Estimates, from a fitted model

# ML-estimated bulk modulus [GPa]; ML-estimated Debye characteristic temperature [K]; ML-estimated volume per atom [Å^3]; ML-estimated melting point [K]
BrO: 9 139 22.1 270
NaPSi$_2$O$_6$: 58 507 12.41 1100
WSi4: 180 608 14.01 1900
O0.9Ga0.1: 15 283 14.74 410
Fe2H: 160 532 8.31 1200
Pt$_5$C$_4$: 190 234 12.49 1300
NiSb$_{1.5}$P$_{0.5}$Ce: 80 264 21.8 1600
Ta$_5$N$_3$: 310 404 12.53 2800
SCl4: 7.4 151 28.2 250
In2Ir2O7: 220 403 11.42 1700
Ba2CeIr3: 78 138 24.4 1500
HfTl$_2$I$_6$: 15 101 39.3 880
TbPRh$_2$C: 170 328 14.32 1700
ScSeI: 24 188 30.4 1500
Na$_2$Hf$_2$S$_5$: 45 251 22.5 1500
KCaF$_3$ (potassium calcium fluoride): 50 419 16.75 1400